Estimated by a model fitted to DFT

Task: estimate the ML-r2SCAN+rVV10 result for Hf5Ge3 (10-10)/cubic LaAlO3 (110) (remark: this method failed a lab check: work of separation).
Answer: work of separation 2.7 J/m²

Q: What does ML-r2SCAN+rVV10 give for Mo2N (001)/Mg (10-10)?
A: The work of separation is 2.6 J/m².

Q: What does ML-r2SCAN+rVV10 give for SrGeTeO6 (11-22)/cubic GeTe (111)?
A: The work of separation is 1.2 J/m².

Q: What does ML-r2SCAN+rVV10 give for GeS (100)/BaMg2P2 (0001)?
A: The work of separation is 0.6 J/m².

Q: What does ML-r2SCAN+rVV10 give for Rh(111) on GaN(10−10) (wurtzite structure) (remark: this method failed its lab check)?
A: The work of separation is 2.5 J/m².

Task: estimate the ML-r2SCAN+rVV10 result for MnGa (001)/hexagonal GaN (10-10) (remark: this method failed a lab check: work of separation).
Answer: work of separation 2.5 J/m²

Q: What does ML-r2SCAN+rVV10 give for NiSi (111)/CuInTe2 (001) (remark: this method failed a lab check: work of separation)?
A: The work of separation is 1.7 J/m².

Q: What does ML-r2SCAN+rVV10 give for C2/m CoGe(001) on Pm-3m TiIr3(100)?
A: The work of separation is 4.9 J/m².

Q: What does ML-r2SCAN+rVV10 give for LaH2 (111)/Be (0001)?
A: The work of separation is 2.1 J/m².

Q: What does ML-r2SCAN+rVV10 give for ZrMo2 (100)/LaSb (100)?
A: The work of separation is 2.2 J/m².

Task: estimate the ML-r2SCAN+rVV10 result for AuZn (100)/CaAg (001).
Answer: work of separation 2.3 J/m²

Q: What does ML-r2SCAN+rVV10 give for Pm-3n W(110) on C2/m NbSb2(10-1)?
A: The work of separation is 2.6 J/m².

Task: estimate the ML-r2SCAN+rVV10 result for CoPt (001)/KBrO3 (11-20) (remark: this method failed a lab check: work of separation).
Answer: work of separation 3.6 J/m²

Task: estimate the ML-r2SCAN+rVV10 result for In2O3 (11−20) (corundum structure) covered by Ni (111) (remark: this method failed a lab check: a work of adhesion's change between two substrates).
Answer: work of separation 1.8 J/m²

Task: estimate the ML-r2SCAN+rVV10 result for Ti2AlN (0001)/OsP2 (010) (remark: this method failed a lab check: work of separation).
Answer: work of separation 5.6 J/m²

Q: What does ML-r2SCAN+rVV10 give for MgAu (110)/cubic CdS (110) (remark: this method failed a lab check: work of separation)?
A: The work of separation is 1 J/m².

Q: What does ML-r2SCAN+rVV10 give for Pd (111)/SbI3 (0001) (remark: this method failed a lab check: work of separation)?
A: The work of separation is 1 J/m².

Task: estimate the ML-r2SCAN+rVV10 result for LaPt2 (111)/AuSn (0001).
Answer: work of separation 2.9 J/m²

Task: estimate the ML-r2SCAN+rVV10 result for LuPO4 (100)/Bi2O2Te (112).
Answer: work of separation 0.7 J/m²

Q: What does ML-r2SCAN+rVV10 give for Cu3Sn (001)/Ca (100)?
A: The work of separation is 1.7 J/m².

Q: What does ML-r2SCAN+rVV10 give for YGe (111)/SnO (001) (remark: this method failed a lab check: work of separation)?
A: The work of separation is 0.6 J/m².

Task: estimate the ML-r2SCAN+rVV10 result for Y2C (0001)/Li (110).
Answer: work of separation 1.3 J/m²

Task: estimate the ML-r2SCAN+rVV10 result for Fddd TiSi2(010) on Cmcm ScSi(111).
Answer: work of separation 2.2 J/m²

Task: estimate the ML-r2SCAN+rVV10 result for Ta6S (001)/NiGe (101).
Answer: work of separation 4.7 J/m²

Task: estimate the ML-r2SCAN+rVV10 result for TbMg (110)/SiS2 (110) (remark: this method failed a lab check: work of separation).
Answer: work of separation 1.4 J/m²

Q: What does ML-r2SCAN+rVV10 give for YbSi2 (11-20)/Ni5Ge3 (100)?
A: The work of separation is 3 J/m².

Task: estimate the ML-r2SCAN+rVV10 result for VB (101) (CrB structure) covered by CuAu (101) (remark: this method has passed no lab check, and failed one on pairs that react).
Answer: work of separation 3.1 J/m²

Q: What does ML-r2SCAN+rVV10 give for HfH2 (101)/Ti3AlN (100)?
A: The work of separation is 2.7 J/m².

Q: What does ML-r2SCAN+rVV10 give for Sc2C (01-11)/Ta2C (10-10)?
A: The work of separation is 4.1 J/m².

Q: What does ML-r2SCAN+rVV10 give for hexagonal CdS (0001)B/Ag2BaSnSe4 (010)?
A: The work of separation is 0.5 J/m².

Task: estimate the ML-r2SCAN+rVV10 result for NbAs (001)/GdNbO4 (110) (remark: this method failed a lab check: work of separation).
Answer: work of separation 1.8 J/m²

Task: estimate the ML-r2SCAN+rVV10 result for TaN (11-20) [P-6m2]/VH2 (110).
Answer: work of separation 3.2 J/m²